MgAl2ZnInGa3 (P-3m1) / ML-r2SCAN / formation energy from the elements: 0.04 eV/atom
SnO₂(100) [P4₂/mnm]/Sb₂S₃(100) [Pnma] heterojunction / ML-r²SCAN+rVV10 with HSE06 band edges / ΔEv (SnO₂ relative to Sb₂S₃): -2.55 eV
Pr-Tl compound PrTl₃ (Pm3̄m, no. 221) / ML-r2SCAN / unscreened plasma frequency: 6.01 eV
K₂NdPbIO₄ (P1, no. 1) / ML-r2SCAN / hole effective mass: 2.37 m_0
potassium thallium oxide (KTl₅O₃) (P2/m, no. 10) / ML-r²SCAN+rVV10 / electron band mass: 0.36 m_0
Ti-Zn-Bi compound Ti₆ZnBi (P6̄m2, no. 187), (101̄2) surface plane / ML-r2SCAN / adsorption energy of CO calculated with the r²SCAN functional: -3.44 eV
a-C-S-B (17 at.% S and 13 at.% B, balance C, 2.943 g/cc) / ML-r²SCAN+rVV10 (remark: a learned potential made the glass) / formation energy relative to the pure elements: 0.42 eV/atom
InAs/GaAsSb (Sb content 75%) (substrate: Al₀.₁₈₇₅Ga₀.₈₁₂₅Sb(001)) / ML-HSE06 + spin-orbit coupling (remark: this method failed a lab check) / ΔEc (GaAs₀.₂₅Sb₀.₇₅ relative to InAs): 0.57 eV
SrP7 (P21/c), P vacancy, in the growth that favours it most / ML-r²SCAN+rVV10 with HSE06 band edges (remark: further charges may be stable) / defect formation energy at mid-gap: 1.29 eV
iron ruthenium iodide (Fe₂RuI₈) (C2/c, no. 15) / ML-r²SCAN+U+rVV10 and HSE06 / high-frequency dielectric constant: 5.66
Rb₂CaH₄(001) [I4/mmm]/BeO(112̄0) [P6₃mc] heterojunction / ML-r²SCAN+rVV10 with HSE06 band edges / ΔEv (Rb₂CaH₄ relative to BeO): 1.63 eV
In4As3S (I-42m), (114) surface / ML-r²SCAN+rVV10 / surface energy: 0.46 J/m^2